Output of a DFT surrogate.

cubic CuI(111)A/tetragonal Sr₄As₂O(001) interface, coincidence cell 2 | ML-r2SCAN+rVV10 (remark: this method failed a lab check) | work of separation: 0.88 J/m²